Estimates for ideal, clean interfaces

Pm-3m ScAl3(110) on Im-3m Ta(100)
functional: ML-predicted r2SCAN+rVV10
ideal work of separation (W_sep): 3.81 J m⁻²

La(111) on Ti-ended Ti3SiC2(0001) (312 MAX structure)
functional: ML-predicted r2SCAN+rVV10
remark: this method has passed no lab check, and failed one on pairs that react
separation work: 2.63 J m⁻²